Estimated by a model fitted to DFT

| compound | method | remark | work of separation [J/m²] |
|---|---|---|---|
| YbPd(111) (Pm3̄m) deposited on NbO(100) (Pm3̄m) | surrogate r2SCAN+rVV10 | - | 3.1 |
| TaSi₂(101̄1) (P6₄22) deposited on Pb(111) (Fm3̄m) | surrogate r2SCAN+rVV10 | - | 1.7 |
| La(111)/Pb-terminated PbTiO₃(100) interface | surrogate r2SCAN+rVV10 | this method failed a lab check: a work of adhesion's change between two substrates | 1.4 |
| PbBr₂(001) (Pnma) deposited on InSb(111)A (F4̄3m) | surrogate r2SCAN+rVV10 | - | 0.4 |
| ThTe(111) (Pm3̄m) deposited on Pd₂Si(0001) (P6̄2m) | surrogate r2SCAN+rVV10 | - | 3 |
| NbIr(100) (P4/mmm) deposited on Zr₅Ge₃(101̄0) (P6₃/mcm) | surrogate r2SCAN+rVV10 | - | 4.9 |
| NbAs(001) (I4₁md) deposited on CsCuO(100) (Cmcm) | surrogate r2SCAN+rVV10 | this method failed a lab check: work of separation | 0.4 |
| I41/amd LuVO4(100) on P-3m1 La2O2Se(0001) | surrogate r2SCAN+rVV10 | - | 1 |
| Zr₂InN(0001) (P6₃/mmc) deposited on V₈N(100) (P4₂/mnm) | surrogate r2SCAN+rVV10 | - | 4.5 |
| AgMg(110) on Zr-ended Zr2SnC(0001) (211 MAX structure) | surrogate r2SCAN+rVV10 | this method has passed no lab check, and failed one on pairs that react | 2.7 |
| CuPd(110)/VB(111) interface | surrogate r2SCAN+rVV10 | this method has passed no lab check, and failed one on pairs that react | 4.1 |
| Nb₅Te₄(110) (I4/m) deposited on GdGaO₃(100) (Pnma) | surrogate r2SCAN+rVV10 | this method failed a lab check: work of separation | 0.9 |
| CoSi₂(110) (Fm3̄m) deposited on FeNi(101) (P4/mmm) | surrogate r2SCAN+rVV10 | - | 4.1 |
| LaAlO₃(101̄1) (R3̄c) deposited on Ba₃P₂O₈(0001) (R3̄m) | surrogate r2SCAN+rVV10 | - | 0.9 |
| Hf₃AlN(010) (Cmcm) deposited on BAsO₄(100) (I4̄) | surrogate r2SCAN+rVV10 | this method failed a lab check: work of separation | 4 |
| P63/mmc Ta3AlC2(0001) on Fdd2 PtF4(010) | surrogate r2SCAN+rVV10 | this method failed a lab check: work of separation | 5.8 |